Properties predicted by machine learning for materials that may not exist (not calculations).

We ran ML-r2SCAN on a learned potential's paths on La interstitial migration in Li3LaAs2 (space group No. 186) (ion charge: 2, path: the easiest) and found that its migration barrier Em is 1.1 eV.
When Y8Te3Se9 (space group No. 15) is calculated with ML-r2SCAN, the E_f is -2.1 eV/atom.